* amorphous Si32.4Sc5.1Zr2O28.4N32: ML-r2SCAN (remark: a learned potential made the glass) static dielectric constant 8.8
* In (indium metal) (P63/mmc), Mo at infinite dilution: ML-r2SCAN heat of solution from its element 2.26 eV
* C24H26V4Ni2O16 (P-1): ML-r2SCAN+rVV10 bulk modulus 23.6 GPa
* Ca2Th3Ta3Zn3Ge7 (P4mm), V_{Ge}^× center, Ge-rich: ML-r2SCAN formation energy 2.43 eV
* In2Ni3Sn2Au5 (Ibam): ML-r2SCAN estimated band gap 0.00 eV
* Zr3Si (P42/n), Si_Zr–Zr_Si double antisite, charge: 0: ML-r2SCAN energy to exchange two nearby atoms 3.17 eV
* Er2MgSe4 (Fd-3m), Al on Mg's site: ML-HSE06 (remark: further charges may be stable; 4f levels left out) transition level above valence band (+1/0) 2.19 eV
* BaLa3Mg3I2 (20-23) (P-6m2): ML-r2SCAN work function 2.84 eV
* Al0.6875Ga0.3125As0.75P0.25/GaAs interface, coherently strained to (110)-oriented InP: ML-HSE06 + SOC (remark: this method failed a lab check) hole barrier from the first layer into the second -0.42 eV
* NiCdTa4O12 (010) (Cmmm): ML-r2SCAN ionization potential 7.12 eV
* MnNi6Ge (Fm-3m): ML-r2SCAN estimated band gap 0.00 eV
* Ca4PbS5 (C2/m), V_{Pb}^× center, Pb-rich: ML-r2SCAN formation energy 3.68 eV
* monoclinic UMo5O16, temp. 300 K: ML-r2SCAN+rVV10 isotopically pure lattice thermal conductivity 5.0 W/(m K)
* Li4Ti12GaCo3O32 (Cm): ML-r2SCAN mean electron effective mass 6.2 electron masses
* crystalline Nb3Mg on top of Al2O3: ML-r2SCAN (remark: a learned potential made the glass; this method failed a lab check) effective work function 3.75 eV
* AlRh2 (311) (Cmmm): ML-r2SCAN work function 4.81 eV
* Sc5Mo3Se2S8 (R-3m): ML-r2SCAN+rVV10 plasma frequency 1.75 eV
* Ni4P3 (Cmcm): ML-r2SCAN bulk modulus 180 GPa
* tetragonal Sr2ZnN2(001) on an orthorhombic perovskite GdGaO3(110) substrate: ML-r2SCAN+rVV10 with HSE06 band edges (remark: 4f levels left out) valence offset (film less substrate) 3.29 eV
* GeRuTe (Pmn21): ML-r2SCAN (remark: without LO-TO splitting) highest zone-center phonon frequency 282 cm⁻¹
* SnS2 (stannic sulfide) (P-3m1), Ni_{Sn} center: ML-r2SCAN+rVV10 with HSE06 band edges (remark: further charges may be stable) transition level above valence band (+1/0) 0.33 eV
* ordered CaSn3Te2Se1.5S0.5 (30-4) (P21), from the bulk band edges: ML-HSE06 ionization potential 4.55 eV
* YMo2N5 (Pnma), (001) surface: an ML model of the study of adsorption in HSE06 (starting from r2SCAN's structures) adsorption energy of S by HSE06 0.06 eV
* La2PtIn3 (Fmmm): ML-r2SCAN estimated band gap 0.00 eV
* CoB (Cmcm), (111) surface: ML-r2SCAN adsorption energy of H by r2SCAN -0.38 eV
* K4Rb2SrIn2As6 (R3): ML-r2SCAN+rVV10 formation energy -0.66 eV per atom
* ThP2Se7 (P21), (001) surface: ML-r2SCAN ionization potential 6.13 eV
* K5Fe7O13 (F23): ML-HSE06 electronic permittivity 3.38
* Tc-doped Cu at 800 K: ML-r2SCAN free energy of segregation to grain boundaries -0.29 eV
* Sb (elemental antimony) (R-3m), As at infinite dilution: ML-r2SCAN+rVV10 heat of solution from its element 0.11 eV
* Cu3Al4Pb4 (Ibam), (100) surface: ML-PBEsol work function 4.12 eV
* TiSn2O4 (P42/mbc): ML-PBEsol (remark: without LO-TO splitting) highest zone-center phonon frequency 649 cm⁻¹